## NaLiBa₂H₆ [Fm-3m, no. 225]
ML-hybrid DFT (HSE06) results
estimated band gap: 3.18 eV